Ca₃CO₅ (R3m, rhombohedral) by ML-DFT (r2SCAN) → first-order pressure coefficient of the electronic gap 20 meV/GPa
Y₄As₂S₃ (C2/m, monoclinic) by ML-DFT (r2SCAN) → hole polaron binding energy 34 meV
Sc₃BSe₆ (P6̄m2, hexagonal) by ML-r²SCAN+rVV10 → largest phonon band gap 218 cm^-1
ScP₂S₆ (P1, triclinic) by ML-r²SCAN+rVV10 → vibrational contribution to the free energy at 50 K 48.8 meV per atom
amorphous Sn₀.₈₆Te₀.₁₄O₂ by ML-r²SCAN with HSE06's shift (remark: a learned potential made the glass; this method failed a lab check) → real part of the refractive index at 633 nm 2.093
Ca₂Si₇O₁₆ (P4̄b2, tetragonal) by ML-DFT (r2SCAN) → vibrational contribution to the free energy at 200 K 91.2 meV per atom
Ni2PdRh4Si3 (P-4m2) by ML-DFT (r2SCAN) → Debye sound velocity vD 3.02 km/s
MgSb₄Si₃ (P4/mmm, tetragonal) by ML-DFT (r2SCAN) → Pugh's ratio B/G 2.01
Rb₂SCl₆ (Fm3̄m, cubic) by ML-r²SCAN and r²SCAN+rVV10 → birefringence 0.000
FeNiPt2 (P4/mmm) by ML-DFT (r2SCAN) → imaginary dielectric function ε2(633 nm) 34.7
Ba₂CaGa₃Bi₄ (P4̄m2, tetragonal) by ML-r²SCAN+rVV10 → interband imaginary permittivity ε″ at 1 eV 15.7
ErRuN (Pbam) by ML-DFT (r2SCAN) → Debye characteristic temperature 396 K